These notes report only estimates from a machine-learned model of what the named methods would give, not calculations or measurements. Some random noise has been added.

For the 1NN complex of an interstitial Zn atom with one N atom in place of a host Ge atom in germanium, the pairing energy (isolated neutral defects minus neutral pair, positive if bound) expected from ML-HSE06 is 2.8 eV.
The value we adopt for the ML-HSE06 binding energy (drop in energy from two distant neutral defects to one neutral pair) of the Co interstitial paired with Ti occupying one Ge site at nearest-neighbour distance in germanium is 1.22 eV.
Density functional theory with ML-HSE06 puts the trapping energy (energy released when the neutral cluster binds one more neutral interstitial) for Fe at an interstitial site bound to the vacancy-centred Sn2V cluster in germanium at about 2.7 eV.
The predicted impurity-modified work of separation for Au(111) on C40-type TaSi2(11-21) with a sheet density of 1.4e15 F atoms per cm² between them (remark: not checked against measurements), using ML-r2SCAN, is 0.0 J/m².
Here the total neutral-cluster binding energy for a vacancy decorated with one Bi and one C on adjacent substitutional sites in Ge is given by ML-HSE06 as 1.50 eV.
Turning to a single Ag interstitial in the first coordination shell of a single B atom replacing Ge in germanium, the ML-HSE06 association energy (energy released on pairing, with all species neutral) amounts to about 1.1 eV.
According to ML-HSE06, the neutral-state binding energy for a pair of adjacent defects in cuprite Cu2O comprising one Sc atom in place of a host Cu atom and interstitial Ni equals 1.50 eV.
For Ir(001) on ZrO2-ended cubic perovskite-type BaZrO3(001) with O at an areal density of 7.1 nm^-2 where the two meet (remark: not checked against measurements), the relaxed work of separation expected from ML-r2SCAN is 0.7 J/m².
Using ML-HSE06, we find that the pair binding strength (energy by which the neutral pair lies below its separate neutral constituents) for a single Mo atom replacing Sr as a nearest neighbour of Bi at a site normally held by O in SrTiO3 (I4/mcm) is 5.3 eV.
Checked the ML-r2SCAN film-substrate work of separation (including relaxation, with the impurity remaining on the surface where it is more stable) for Pd(111) in contact with TiN(001) (rock salt structure) across an interface containing 3.4 S atoms per square nanometre (remark: not checked against measurements) and got 1.4 J/m2.
Checked the ML-r2SCAN energy of segregation (dopant at the optimal interface site minus dopant in the semiconductor) for N at a site normally held by Si at the interface that Si(110) forms with Nb (remark: an idealized interface) and got -3.01 eV.
Using ML-r2SCAN+rVV10, we find that the relaxed separation work for a layer of Ta(110) on a substrate of molybdenum disilicide-type MoSi2(001) with an amount of F equivalent to 0.75 ML sandwiched between them (remark: this method has passed no lab check, and failed one on pairs that react) is 0.5 J/m2.
Density functional theory with ML-r2SCAN puts the minimum segregation energy (interface minus semiconductor interior, at the most favourable site) for C occupying one Si site at the interface between HfGe2 (C49) and Si(001) (remark: an idealized interface) at -0.2 eV.
This section concerns the first-neighbour pair formed by the Bi_S substitutional defect and Bi substituting for S in monolayer WS2, whose neutral-pair binding energy in ML-HSE06 is about -0.1 eV.
The ML-r2SCAN number for the relaxed work of separation of an overlayer of Mg(0001) on W-ended WC(0001) (tungsten carbide structure) with H at 1 monolayer coverage at the buried interface (remark: not checked against measurements) is 1.9 J/m².
Q: What is the ML-HSE06 binding energy (energy released when two neutral defects form a neutral pair) for a defect pair in SiGe, ordered as zinc blende (the real alloy is random) with one Ru atom in an interstitial position next to Ca substituting for Si? A: 2.4 eV.
Using ML-r2SCAN, we find that the relaxed separation work for Cu(111) on B-ended ZrB2(0001) (aluminium diboride structure) with 0.25 ML of F between them (remark: not checked against measurements) is 1.7 J/m2.
For the interstitial-to-cluster binding energy for interstitial Sc bound to a monovacancy with three Ge substituted in its first shell in Si (Fd-3m) (remark: all defects neutral), the ML-HSE06 value is 3.25 eV.
